Estimated by a model fitted to DFT

compound; theory; work of separation W_sep [J m⁻²]
monoclinic Ta₆S(100)/orthorhombic W₂C(010); ML-predicted r²SCAN+rVV10; 5.3